Machine-learning estimates for materials that may not exist (not calculations):

| crystal | space group | system | functional | remark | result |
|---|---|---|---|---|---|
| amorphous Zr0.7Ta0.3O2.15 on 4H-SiC | - | - | ML-r2SCAN with hybrid band edges | a learned potential made the glass; this method failed a lab check | electron barrier 0.31 eV |
| SnCl2F2 (tin dichloride difluoride) | P-1, #2 | - | ML-r2SCAN+rVV10 | without LO-TO splitting | top optical phonon 536 cm-1 |
| interface of SiGe (Ge fraction 0.09375) with SiGe (Ge fraction 0.25), strained to Ge (001) | - | - | ML-HSE06 with spin–orbit coupling | this method failed a lab check | electron barrier from the first layer into the second 0.13 eV |
| glassy Te38.6O30.1N31.3 | - | - | ML-r2SCAN+rVV10 | a learned potential made the glass | Young's modulus 38.8 GPa |
| Li2SrS2(102) surface | Pnma, #62 | from the bulk band edges | ML-HSE06 hybrid DFT | - | ionization energy 5.11 eV |
| Ca2PI(10-14) (R-3m)/tin dioxide (100) (P42/mnm) junction, lattice match 2 | - | - | ML-r2SCAN+rVV10 with HSE06 band edges | - | valence offset (film less substrate) 2.96 eV |
| glassy Hf-Sc-La-O (cation ratio Hf:Sc:La = 65:24:11) | - | - | ML-r2SCAN+rVV10 | a learned potential made the glass | formation energy -3.77 eV/atom |
| Ta2Co on top of gallium nitride (000-1) | - | - | ML-r2SCAN with HSE06 band edges | this method failed a lab check | electron barrier 0.81 eV |
| I41/amd ZrSiO4(110) on P21/m Ta2Se3(10-1), fit 2 | - | - | ML-r2SCAN+rVV10 | this method failed a lab check | work of separation 0.33 J/m² |
| Cu5Sn6Se4S5 | Amm2, #38 | - | ML-r2SCAN+rVV10 | without LO-TO splitting | top optical phonon 284 cm-1 |
| Y2Pt4SbP3 | P4mm | - | ML-r2SCAN meta-GGA | - | shear modulus 34.5 GPa |
| a-SiO2/(Ga,Yb)Ox/a-HfO2 (Ga:Yb = 50:50 in the interlayer) | - | - | ML-r2SCAN meta-GGA | a learned potential made the glass; this method failed a lab check; the HfO2 is largely crystalline | threshold shift -0.069 V |
| Zr2AgSi(130) surface | Cmcm, #63 | - | ML-r2SCAN meta-GGA | - | work function 4.11 eV |
| Ta5Mo4Zn | P4/mmm | - | ML-r2SCAN meta-GGA | - | predicted band gap 0.00 eV |
| SbCd2AlO6 | P21/c, #14 | - | ML-r2SCAN+rVV10 | - | bulk modulus 204 GPa |
| Hf3Si2 on top of 4H-SiC(0001) | - | - | ML-r2SCAN meta-GGA | - | interface energy 1.83 J/m² |
| ordered SrTe0.25S0.75 | Pmmm, #47 | at 300 K | ML-r2SCAN+rVV10 | - | isotopically pure lattice thermal conductivity 5.4 W/(m K) |
| HgCrWO6 | I4/m, #87 | - | ML-r2SCAN meta-GGA | - | energy of formation -1.77 eV/atom |
| SrMgSn2O6 | P42/nmc, #137 | - | ML-r2SCAN+rVV10 | - | energy of formation -2.43 eV/atom |
| K2C4Cl2S2·2H2O | P21/c, #14 | - | ML-r2SCAN+rVV10 | - | mean electron mass 3.3 m_e |
| SrHfO3/CaHfO3 on KTa0.5Sb0.5O3(001) | - | - | an ML model of a dielectric-dependent hybrid with spin–orbit coupling | this method failed a lab check | hole barrier from the first layer into the second -0.04 eV |
| glassy Ti25.8Hf8.6O59N6.6 | - | - | ML-r2SCAN with HSE06's shift | a learned potential made the glass; this method failed a lab check | predicted Tauc gap 3.64 eV |
| glassy yttrium-boron-carbon-hydrogen (22 at.% Y, 34 at.% B, 14 at.% C and 30 at.% H, 2.501 g/cm3) | - | - | ML-r2SCAN+rVV10 | a learned potential made the glass | Young's modulus 192 GPa |
| V3Rh on Si(110), with segregated La | - | - | ML-r2SCAN with HSE06 band edges | this method failed a lab check | electron barrier 0.41 eV |
| a-SiO2/(Lu,Pm)Ox/a-HfO2 (Lu:Pm = 50:50 in the interlayer) | - | - | ML-r2SCAN meta-GGA | a learned potential made the glass; this method failed a lab check; the HfO2 is largely crystalline | threshold shift -0.399 V |
| 1L phosphorene in contact with cadmium(10-10) | - | - | ML-r2SCAN+rVV10 | - | unrelaxed work of separation 0.51 J/m² |
| Ti3Cd on amorphous Al2O3 with 2 O/nm² between them | - | - | ML-r2SCAN meta-GGA | a learned potential made the glass | unrelaxed work of separation 2.64 J/m² |
| Ba9HfAl9C2N19 | P-1 | - | ML-HSE06 hybrid DFT | - | predicted band gap 3.08 eV |
| NiMn(VO4)2 | R3, #146 | - | ML-r2SCAN+U | - | hole mass 8.0 m_e |
| La3YCo | C2/m | (010) surface | ML-r2SCAN meta-GGA | - | surface energy 0.74 J/m2 |
| β-Al1.5Ga0.5O3/β-Al1.5In0.5O3 on β-AlGaO3(−201) | - | - | an ML model of a dielectric-dependent hybrid with spin–orbit coupling | this method failed a lab check | electron barrier from the first layer into the second -0.36 eV |
| Mo (molybdenum) | - | single gold impurity atom | ML-r2SCAN meta-GGA | - | heat of solution from its element 1.25 eV |